README: all listed values are machine-learned estimates of what the stated method would give and should not be cited as calculations or measurements. Some random noise has been added.

For the association energy (energy cost of separating the pair) for neutral defects for the Sc–Ru complex (Sc_i–Ru_i) in B3 AlAs, the ML-predicted hybrid DFT (HSE06) value is 1.3 eV.
ML-predicted DFT (r2SCAN) relaxed work of adhesion for Rh(001) in contact with MgGa2O4(001) across an interface containing 7.2 sulfur atoms per square nanometre (remark: not checked against measurements): 0.1 J m⁻².
What does ML-predicted hybrid DFT (HSE06) give for the binding energy of the added interstitial of a dopant-vacancy complex of composition Se3V in diamond-cubic Ge (Fd-3m) with the Zn_i defect attached (remark: all defects neutral)? 2.61 eV.
Using ML-predicted hybrid DFT (HSE06), we find that the complex binding energy for neutral pair from neutral constituents (positive = bound) for the H interstitial next to the S interstitial in cubic Sc2O3 is 3.1 eV.
We consider a vacant site bordered by one Te in substitutional positions in silicon-I after capturing the O_i defect (remark: all defects neutral), for which the ML-predicted hybrid DFT (HSE06) incremental interstitial binding energy is 2.4 eV.
Applied to an interface between Hf5Si3 and Ge(110) containing interstitial oxygen (remark: an idealized interface), ML-predicted DFT (r2SCAN) gives the interfacial segregation energy (energy at the preferred interface site, taking the semiconductor interior as zero) as -1.8 eV.
ML-predicted hybrid DFT (HSE06) predicts the complex binding energy (energy released on pairing) for neutral defects for Ca on Si's site next to Se on Ge's site in zinc-blende SiGe (F-43m, an ordered alloy) to be about 2.6 eV.
System: a nearest-neighbor Ta_Ge–Mg_Ge pair in zincblende Si0.5Ge0.5 (F-43m, no. 216, ordered alloy); functional: ML-predicted hybrid DFT (HSE06); binding energy (positive if they attract) (between neutral defects): 1.59 eV.
Here the best-site segregation energy for the chromium interstitial in the interfacial region of Ti5Ge3/Ge(001) (remark: an idealized interface) is given by ML-predicted DFT (r2SCAN) as -2.52 eV.
The predicted segregation energy (dopant energy at the best interface site minus that inside the semiconductor) for zinc at an interstitial site at the junction of YGa and Si(111) (remark: an idealized interface), using ML-predicted DFT (r2SCAN), is -3.7 eV.
The ML-predicted hybrid DFT (HSE06) functional places the trapping energy (energy released when the neutral cluster binds one more neutral interstitial) for an interstitial molybdenum atom bound to a complex of one vacancy and one N on adjoining lattice sites in diamond-cubic Ge (Fd-3m) at 4.8 eV.
At the ML-predicted hybrid DFT (HSE06) level, the Eb (neutral pair from neutral constituents, positive means attraction) for the Re-Cr pair (Re_Si–Cr_Si) in diamond cubic silicon (Fd3̄m) is 1.5 eV.
The ML-predicted DFT (r2SCAN) result for the segregation energy (dopant energy at the best interface site minus that inside the semiconductor) of antimony on a host lattice site sitting between the HfGe film and the Si(110) surface (remark: an idealized interface) is -1.4 eV.
Within the ML-predicted hybrid DFT (HSE06) approximation, the pair binding energy for neutral pair from neutral constituents (> 0 is attractive) for a nearest-neighbor Sb_{Zr}–V_{Zr} pair in monoclinic ordered Hf0.5Zr0.5O2 (Pc, No. 7, ordered alloy phase) takes the value 3.75 eV.
In the case of an interface between NiSi2 and Ge(111) containing an interstitial nickel atom (remark: an idealized interface), the interface segregation energy (lowest-energy interface site minus semiconductor bulk site) from ML-predicted DFT (r2SCAN) is -1.7 eV.
Within the ML-predicted hybrid DFT (HSE06) approximation, the binding energy of the complex (neutral pair from neutral constituents, > 0 is attractive) for W on a lattice site next to Ti on a lattice site in diamond-cubic germanium (No. 227) takes the value 0.87 eV.
System: a monovacancy with three S and one P substituted in its first shell in diamond cubic elemental silicon; functional: ML-predicted hybrid DFT (HSE06); total binding energy (energy released on assembling the neutral cluster from isolated neutral defects): about 10.09 eV.
